Approximate values from a learned model for real and hypothetical materials (not simulated directly).

When a film of InTi on a-HfO2 is calculated with ML-r2SCAN (remark: a learned potential made the glass), the unrelaxed work of separation is 1.80 J/m^2.
When KSr3Al13W2O29 [#166] (temperature: 300) is calculated with ML-r2SCAN, the direction-averaged phonon thermal conductivity of the isotopically pure crystal at 300 K from the Boltzmann transport equation with r2SCAN is 4.5 W m-1 K-1.